At the ML-r²SCAN+rVV10 level, a bilayer of TiSiTe (remark: this method failed a lab check) shows an ideal work of separation of 0.46 J/m². At the ML-r²SCAN+rVV10 level, a bilayer of Sb2Se3 (remark: this method failed a lab check) shows an ideal work of separation of 0.30 J/m². According to ML-r²SCAN+rVV10, a bilayer of La2SeI2 (remark: this method failed a lab check) has an ideal work of separation of 0.21 J/m². At the ML-r²SCAN+rVV10 level, a bilayer of NbSeS (remark: this method failed a lab check) shows an ideal work of separation of 0.37 J/m². According to ML-r²SCAN+rVV10, a bilayer of Hf3Te2 (remark: this method failed a lab check) has an ideal work of separation of 0.46 J/m². According to ML-r²SCAN+rVV10, a bilayer of Mo6CuTe6 (remark: this method failed a lab check) has an ideal work of separation of 0.35 J/m². At the ML-r²SCAN+rVV10 level, a bilayer of NbBr3 (remark: this method failed a lab check) shows an ideal work of separation of 0.21 J/m². At the ML-r²SCAN+rVV10 level, a bilayer of Zn2In2S5 (remark: this method failed a lab check) shows an ideal work of separation of 0.52 J/m². According to ML-r²SCAN+rVV10, bilayer TaFeTe3 (remark: this method failed a lab check) has an ideal work of separation of 0.33 J/m². According to ML-r²SCAN+rVV10, bilayer AgBiP2Se6 (remark: this method failed a lab check) has an ideal work of separation of 0.26 J/m². According to ML-r²SCAN+rVV10, bilayer MoNH3 (remark: this method failed a lab check) has an ideal work of separation of 0.46 J/m². According to ML-r²SCAN+rVV10, bilayer AgPH2O2 (remark: this method failed a lab check) has an ideal work of separation of 0.23 J/m². At the ML-r²SCAN+rVV10 level, a bilayer of NbRhTe4 (remark: this method failed a lab check) shows an ideal work of separation of 0.37 J/m². According to ML-r²SCAN+rVV10, bilayer NbO(OB)2 (remark: this method failed a lab check) has an ideal work of separation of 0.41 J/m². At the ML-r²SCAN+rVV10 level, a bilayer of Cr3Te4 (remark: this method failed a lab check) shows an ideal work of separation of 0.39 J/m². At the ML-r²SCAN+rVV10 level, a bilayer of HfTeSe (remark: this method failed a lab check) shows an ideal work of separation of 0.29 J/m². According to ML-r²SCAN+rVV10, a bilayer of PdAsSe (remark: this method failed a lab check) has an ideal work of separation of 0.46 J/m². At the ML-r²SCAN+rVV10 level, a bilayer of VGeTe3 (remark: this method failed a lab check) shows an ideal work of separation of 0.30 J/m². At the ML-r²SCAN+rVV10 level, a bilayer of LaS3 (remark: this method failed a lab check) shows an ideal work of separation of 0.30 J/m². According to ML-r²SCAN+rVV10, a bilayer of TiTeS (remark: this method failed a lab check) has an ideal work of separation of 0.32 J/m². At the ML-r²SCAN+rVV10 level, a bilayer of PtCu2S4 (remark: this method failed a lab check) shows an ideal work of separation of 0.43 J/m². At the ML-r²SCAN+rVV10 level, bilayer GaISe (remark: this method failed a lab check) shows an ideal work of separation of 0.20 J/m². At the ML-r²SCAN+rVV10 level, bilayer In2Te5 (remark: this method failed a lab check) shows an ideal work of separation of 0.28 J/m². According to ML-r²SCAN+rVV10, bilayer Ta3SeBr7 (remark: this method failed a lab check) has an ideal work of separation of 0.25 J/m².